| compound | theory | remark | tensile modulus [GPa] |
|---|---|---|---|
| non-crystalline Zr0.9Hf0.1OxNy (N/(N+O) = 0.5) | ML-r²SCAN+rVV10 | a learned potential made the glass | 153 |
| non-crystalline Ag48Ge16S36 | ML-r²SCAN+rVV10 | a learned potential made the glass | 42.0 |
| non-crystalline Hf0.67Y0.17Al0.16O1.835 | ML-r²SCAN+rVV10 | a learned potential made the glass | 144 |
| a-C35Ni65 | ML-r2SCAN | a learned potential made the glass; the modulus is about 15% above a fully relaxed glass's | 137 |
| non-crystalline Hf0.6Zr0.4OxNy (N/(N+O) = 0.5) | ML-r²SCAN+rVV10 | a learned potential made the glass | 159 |
| non-crystalline Ge12S21Te67 | ML-r²SCAN+rVV10 | a learned potential made the glass | 18.7 |
| non-crystalline Ga0.54Si0.24Zr0.22O1.73 | ML-r²SCAN+rVV10 | a learned potential made the glass | 99 |
| a-B6Cu75Ni6W13 | ML-r2SCAN | a learned potential made the glass; the modulus is about 15% above a fully relaxed glass's | 104 |
| non-crystalline Ge10Se38Te52 | ML-r²SCAN+rVV10 | a learned potential made the glass | 17.0 |
| amorphous Zr64Fe36 oxide | ML-r²SCAN+rVV10 | a learned potential made the glass | 126 |
| amorphous Al52Hf48 oxide | ML-r²SCAN+rVV10 | a learned potential made the glass | 156 |
| amorphous Zr69Li25Cu6 oxide | ML-r²SCAN+rVV10 | a learned potential made the glass | 123 |